Estimated by a model fitted to DFT

At the ML-estimated HSE06 level, the Cd_Al-Mn_Al pair in wurtzite AlN (space group P63mc) shows a neutral binding energy of 1.18 eV.

According to estimated HSE06, Pt substituting for Si and an extra Fe atom between lattice sites on neighbouring sites in diamond cubic Si (space group Fd-3m) has a binding energy (Fermi level at mid-gap) of 0.83 eV.

According to estimated HSE06, an interstitial Cl atom and an extra Cl atom between lattice sites side by side in zinc-blende AlAs has a pair binding energy for a Fermi level at the valence band's top of 0.29 eV.

At the surrogate HSE06 level, the Sc_Si-N_i complex in 4H-SiC shows a pair binding energy at total charge +1 of 1.35 eV.

At the estimated HSE06 level, Mg on Al's site next to W on Al's site in θ-Al2O3 (space group C2/m) shows an energy released by the reaction Mg_Al(-1) + W_Al(0) → Mg_Al–W_Al(-1) of 0.07 eV.

At the ML-predicted HSE06 level, Na on Ge's site next to Sb on Ge's site in α-Ge shows a neutral binding energy of 1.57 eV.

At the surrogate HSE06 level, a single Mn interstitial with one Si atom in place of a host Zr atom as its nearest neighbour in m-ZrO2 shows a binding energy of the pair in charge state -1 of 1.22 eV.

According to ML-estimated HSE06, the Al_In-Zn_In pair in zinc-blende InP has a binding energy of the -1 complex of -0.03 eV.

At the ML-estimated HSE06 level, a nearest-neighbor pair of a Na atom at an interstitial site and substitutional S on the O sublattice in ferroelectric orthorhombic HfO2 shows a binding energy of the -2 complex of 0.49 eV.

According to ML-predicted HSE06, a complex of substitutional Ca on the Sc sublattice and Lu on the Sc site in bixbyite Sc2O3 has a binding energy for all-neutral constituents of 0.08 eV.

At the ML-HSE06 level, a nearest-neighbor pair of an Y_Si substitution and substitutional tellurium on the oxygen sublattice in α-quartz SiO2 shows a binding energy in the neutral charge state of 2.93 eV.

According to ML-estimated HSE06, Zn on Ga's site next to interstitial As in zinc-blende GaAs (space group F-43m) has an energy lowering upon pairing, Zn_Ga(-1) + As_i(+2) + h⁺ → Zn_Ga–As_i(+2) of 0.99 eV.

At the ML-predicted HSE06 level, W occupying one Ga site with Mg at a site normally held by Ga as its nearest neighbour in beta-Ga2O3 shows a binding energy of the +1 complex of 0.87 eV.

According to ML-HSE06, a complex of In in place of one Si atom and Mg substituting for Si in β-Si3N4 has a reaction energy gain for In_Si(-1) + Mg_Si(0) → In_Si–Mg_Si(-1) of 0.48 eV.

At the estimated HSE06 level, the Mg_Zr-W_Zr complex in HfZrO4 (space group Pc) (an ordered alloy) shows a binding energy for all-neutral constituents of 5.32 eV.

At the estimated HSE06 level, Te on N's site next to interstitial F in wurtzite GaN shows a complex binding energy with E_F at the conduction band's bottom of 0.88 eV.

At the ML-estimated HSE06 level, the first-neighbour pair formed by one H atom in an interstitial position and Ga substituting for Si in sinoite (Si2N2O) shows a fixed-charge binding energy (q = -2) of -0.61 eV.

According to ML-estimated HSE06, Ga in place of one In atom next to a Fe interstitial in bixbyite In2O3 has a binding energy (positive if they attract) (Ga_In(0) + Fe_i(+3) → Ga_In–Fe_i(+3)) of 0.51 eV.

According to ML-predicted HSE06, substitutional Sn on the Ga site adjacent to Mo occupying one Ga site in CuAu-type InGaAs2 (an ordered alloy) has a binding energy for E_F pinned at the conduction band's bottom of -0.01 eV.

According to surrogate HSE06, niobium replacing a molybdenum atom paired with niobium replacing a molybdenum atom in 2H-MoS2 has a charge-neutral pair binding energy of -0.53 eV.

At the ML-predicted HSE06 level, the S_O substitutional defect and interstitial Na side by side in anatase (TiO2) shows a pair binding energy at total charge +8 of -0.54 eV.

According to surrogate HSE06, the nearest-neighbour configuration of one Lu atom in place of a host Zn atom and the Mn_i defect in sphalerite (ZnS) has a binding energy of the complex formed via Lu_Zn(+1) + Mn_i(-1) → Lu_Zn–Mn_i(0) of 0.9 eV.

At the estimated HSE06 level, one Y atom in place of a host Zn atom next to interstitial K in zinc-blende ZnSe (space group F-43m) shows a binding energy of the +2 complex of -0.3 eV.

At the ML-estimated HSE06 level, Be on the Mg site paired with a F_O substitution in rock-salt MgO shows a pair binding energy for a Fermi level at the conduction band's bottom of 1.23 eV.